Compound; Symmetry; System; Method; Ionisation energy [eV]
Ag₇AsSe₂S₄; P2₁3, cubic; (520)-oriented surface; ML-r2SCAN meta-GGA; 5.52
Al₂Tl₃Mo₃O₁₂; P1, triclinic; (101̄)-oriented surface; ML-r²SCAN+U; 4.78
ordered Ba₀.₅Ca₀.₅MgNbN₃; Pmmn, orthorhombic; (101)-oriented surface; ML-r2SCAN meta-GGA; 3.24
Li₆Hf₂O₇; C2/c, monoclinic; (111̄)-oriented surface; ML-r2SCAN meta-GGA; 5.23